formula; symmetry; theory; bulk modulus [GPa]
orthorhombic Sc₂Fe₂CoB₅Pd₅; Fmmm, orthorhombic; ML-DFT (r2SCAN); 195
Ca2YAg3; P4/mmm; ML-DFT (r2SCAN); 48.1
In5Mo6O19; P321; ML-DFT (r2SCAN); 164
orthorhombic GeAuGa; Imm2, orthorhombic; ML-DFT (r2SCAN); 83
orthorhombic Sr₆MgAg₅; Immm, orthorhombic; ML-DFT (r2SCAN); 28.5
Mg7Zn2Al2; C2/m; ML-DFT (r2SCAN); 50.2
Ti4Al11Ge; Pmmm; ML-DFT (r2SCAN); 114
tetragonal Rh₅S₂; I4/mmm, tetragonal; ML-r2SCAN+rVV10; 138